Machine-learning estimates, not calculations

surrogate r2SCAN+rVV10 run on P4/nmm SrTiN2(001) on Pnma Sr2Sn(001) finished: work of separation = 0.56 J/m²
surrogate r2SCAN+rVV10 run on Cmcm ZrSi2(010) on Fdd2 Ag2O3(010) (remark: this method failed a lab check: work of separation) finished: work of separation = 9.94 J/m²
surrogate r2SCAN+rVV10 run on LiCoO2(0001) with a Cu3Al(100) overlayer (remark: this method failed a lab check: work of separation) finished: work of separation = 0.92 J/m²
surrogate r2SCAN+rVV10 run on Mg(0001) with a NbIr(101) overlayer finished: work of separation = 2.85 J/m²
surrogate r2SCAN+rVV10 run on Cu3Au(111) in contact with TiC(110) (remark: this method has passed no lab check, and failed one on pairs that react) finished: work of separation = 3.63 J/m²
surrogate r2SCAN+rVV10 run on KErS2(0001) with an InP(111)B overlayer finished: work of separation = 0.56 J/m²
surrogate r2SCAN+rVV10 run on I4/mcm TiSb2(101) on P-3m1 BaMg2As2(10-11) (remark: this method failed a lab check: work of separation) finished: work of separation = 0.71 J/m²
surrogate r2SCAN+rVV10 run on InTe(100) with a SrPd5(10-10) overlayer finished: work of separation = 2.22 J/m²